Learned estimates of DFT results for known or invented materials (not calculations)

Ge(SH)₂S (space group Imm2, orthorhombic) by ML-r²SCAN+rVV10 -> E_f -0.25 eV atom⁻¹
elemental antimony (space group R3̄m, rhombohedral), dilute-limit Sc incorporation by ML-r²SCAN+rVV10 -> heat of solution ΔH_sol from the pure element -0.68 eV
a-HfO₂/TlV interface, interfacial oxygen 4.5 nm⁻² by ML-r²SCAN (remark: a learned potential made the glass; this method failed a lab check) -> effective work function 4.36 eV
potassium chromium disulfide (space group I222, orthorhombic), at 300 K by ML-r²SCAN+rVV10 -> κL (isotopically pure) 4.3 W/m·K